We used a machine-learned model to estimate what the named method would give for every value below; these are not calculations or measurements. Some random noise has been added.

Estimated defect-pair binding energy (all species neutral, positive for attraction) for a single Sn atom replacing Ge with F at a site normally held by Ge as its nearest neighbour in SiGe, ordered as zinc blende (the real alloy is random) (ML-HSE06): about 0.5 eV.
The ML-HSE06 value of the binding energy (drop in energy from two distant neutral defects to one neutral pair) for an extra vanadium atom between lattice sites and the Ru interstitial side by side in zinc-blende InP is 2.18 eV.
The predicted work of separation after relaxation for Cr(110) on TiB(210) (FeB structure) with 1/3 ML of Cl trapped beneath the film (remark: this method has passed no lab check, and failed one on pairs that react), using ML-r2SCAN+rVV10, is 1.2 J/m2.
The predicted binding energy for monolayer MoTe2 containing Li on the Te sublattice and an adsorbed Zn atom as nearest neighbours (remark: all defects neutral), using ML-HSE06, is 2.4 eV.
For a single Te atom replacing Si at the buried interface of amorphous Nb0.9Ti0.1O2.45-covered SiGe(001) (remark: an idealized interface; a learned potential made the glass), the bulk-to-interface segregation energy expected from ML-r2SCAN is -2.16 eV.
If ML-r2SCAN+rVV10 is used for tetragonal zirconia-type HfO2(101) coated with Mo(110), with O at 0.56 monolayer coverage at the boundary (remark: this method failed a lab check: a work of adhesion's change between two substrates), the resulting work of separation (relaxed, with the impurity staying on whichever surface gives the lower energy) is 1.81 J/m2.
Density functional theory with ML-HSE06 puts the neutral complex binding energy for silicon containing an extra Sc atom between lattice sites and the N_Si substitutional defect as nearest neighbours at 2.4 eV.
The ML-HSE06 result for the pair binding energy (neutral charge states, negative if unbound) of a complex of substitutional Pd and an interstitial Ru atom at nearest-neighbour separation in Ge is 1.6 eV.
The interface segregation energy (referenced to the dopant inside the semiconductor, negative if the best interface site attracts it) for Mg substituting for Si located at the Si(001)/LaCu2 boundary (remark: an idealized interface), according to ML-r2SCAN, is about -3.39 eV.
For the nearest-neighbour configuration of a single Zr atom replacing Mo and In at a site normally held by Mo in monolayer MoSe2, the pair binding strength (energy by which the neutral pair lies below its separate neutral constituents) at the ML-HSE06 level of theory is 1.7 eV.
Method: ML-r2SCAN; property: relaxed separation work (lower of the values for leaving the impurity on the film or on the substrate); structure: K(110) on Hf-ended HfB2(0001) (aluminium diboride structure) with Al at 1.00 monolayer coverage trapped beneath the film (remark: not checked against measurements); value: 0.9 J/m².
Entry for an overlayer of Pt(111) on YOF(0001) (rhombohedral oxyfluoride structure) with 3.5 H atoms per square nanometre at the buried interface (remark: not checked against measurements): ML-r2SCAN work of separation = 0.0 J/m².
The ML-r2SCAN number for the relaxed work of separation of rutile-type SnO2(110) coated with Au(111), with 12.8 Mn atoms per square nanometre at the boundary (remark: not checked against measurements) is 2.0 J/m².
Q: What is the ML-r2SCAN solute segregation energy (energy with the dopant at its preferred interface site less that with it in the semiconductor) for P at a site normally held by Si sitting between the Y (hcp) film and the Si(110) surface (remark: an idealized interface)? A: -1.14 eV.
ML-HSE06 pairing energy (isolated neutral defects minus neutral pair, positive if bound) for an interstitial Ni atom and one Sb atom in place of a host N atom in adjacent positions in the AlN (P63mc) lattice: 1.7 eV.
Evaluating the interfacial segregation energy (energy at the preferred interface site, taking the semiconductor interior as zero) for NiGe (MnP type) on Si(110) with a single Sn atom replacing Si at the interface (remark: an idealized interface) with ML-r2SCAN gives -0.4 eV.
For the Pb(111)/V-ended 211 MAX-type V2AlC(0001) junction incorporating S at a dose of 3.2e14 cm^-2 (remark: not checked against measurements), the work of separation (relaxed separated slabs minus the joined interface, per unit area, with the impurity on its preferred side) expected from ML-r2SCAN is 1.09 J/m2.
